# Neural-network predictions for materials that may not exist

With ML-r2SCAN+D3, we obtain for amorphous Si17Ge4Te79 (remark: a learned potential made the glass) a form. energy of 0.06 eV atom⁻¹. Calculations on Ag4S14Ti3 [C2/c] with ML-DD-RSH-CAM with spin-orbit coupling yield an estimated Eg of 1.70 eV. Calculations on GeIrLiZr [F-43m] with ML-r²SCAN yield a hole effective mass of 0.73 m0. With ML-r²SCAN, we obtain for Bi2CoNb3Ti3 [P-42m] an estimated Eg of 0.00 eV. Calculations on ZnTe(110) (F-43m) on top of GaAs(110) (F-43m) with ML-r2SCAN+rVV10 with HSE06 band edges yield a valence band step from GaAs to ZnTe of -0.28 eV. With ML-r²SCAN, we obtain for Y3Ge5 on top of O-terminated diamond(110) a γ_int of -2.70 J m-2. Calculations on a (10-10)-oriented Ga5La3Ni surface [P-62m] with ML-r²SCAN yield an electron work function of 2.65 eV. With ML-DD-RSH-CAM, we obtain for a magnesium atom occupying an aluminum lattice site (MgAl) in ordered In0.75Al0.25Sb [I-42m] (remark: further charges may be stable) a (1−/0) charge transition level above the VBM of 0.01 eV. Calculations on β-In0.25Ga1.75O3/β-Al1.25In0.5Ga0.25O3 on β-Ga2O3(001) with an ML model of a dielectric-dependent hybrid + spin-orbit coupling (remark: this method failed a lab check) yield a conduction band step from β-In0.25Ga1.75O3 to β-Al1.25In0.5Ga0.25O3 of 0.59 eV. Calculations on interstitial Na in CdGeAs2 [I-42d] with an ML model of the study of a defect (r2SCAN, against HSE06's band edges) (remark: further charges may be stable) yield a defect formation energy for a midgap Fermi level, minimized over the allowed atomic chemical potentials of 0.90 eV. Calculations on AlBr4Hg [P-1] with ML-HSE06 yield an estimated Eg of 3.39 eV. Calculations on amorphous Ni57Si29Al14 oxide with ML-r2SCAN with HSE06's shift (remark: a learned potential made the glass; this method failed a lab check) yield an estimated Tauc bandgap Eg of 4.60 eV. Calculations on a scandium atom occupying a zirconium lattice site (ScZr) in CaO3Zr [Pnma] with ML-HSE06 (remark: further charges may be stable) yield a (1−/0) charge transition level above the VBM of 0.76 eV. With ML-r²SCAN, we obtain for SnO2–In2O3–La2O3 glass (79.5 mol% SnO2, 14.5 mol% In2O3, 6 mol% La2O3) (remark: a learned potential made the glass) a static relative permittivity εr of 15.8. With ML-r2SCAN with HSE06 band edges, we obtain for an interstitial lithium atom (Li_i) in N3WY [P2_1/m] (remark: further charges may be stable) a (0/1+) charge transition level above the VBM of 2.31 eV. With ML-HSE06 + spin-orbit coupling, we obtain for In0.1875Al0.8125As/GaAs0.5625Sb0.4375 on InP(001) (remark: this method failed a lab check) a valence band step from GaAs0.5625Sb0.4375 to In0.1875Al0.8125As of -0.73 eV.